Values estimated by a neural network for materials that may not exist (not simulated directly).

compound	symmetry	case	theory	remark	result
ordered ScAs0.5P0.5	#166	(10-17) slab	ML-GGA-PBEsol	-	work function Φ 4.53 eV
La4Si2PO8Cl	P21	-	ML-r2SCAN+rVV10	-	K_0 95 GPa
PbTiO3/LaGaO3 heterojunction, coherently strained to (001)-oriented LaScO3	-	-	an ML model of a dielectric-dependent hybrid + spin-orbit coupling	this method failed a lab check	barrier height for electrons going from PbTiO3 to LaGaO3 1.92 eV
FeZnP2	#194	(10-13) slab	ML-r²SCAN	-	work function Φ 4.80 eV
melt-quenched amorphous Al0.82Zr0.14Ti0.04O1.59	-	-	ML-r2SCAN+rVV10	a learned potential made the glass	density ρ 3.61 g/cm3
La2Y2Rh3	I213	-	ML-r²SCAN	-	estimated band-gap energy 0.00 eV
LaZn4 on AlGaN2(0001)	-	-	ML-r2SCAN with HSE06 band edges	this method failed a lab check	Schottky barrier Φ_n 1.14 eV
As12H4C18O3	#64	H–C antisite pair, charge: 0	ML-r²SCAN	-	formation energy of a pair of neighbouring anti-site defects 1.77 eV